Machine-learning estimates, not calculations

estimated r²SCAN+rVV10 predicts that TaAs(001) on top of YPd3(111) has a W_sep of 3.62 J m-2.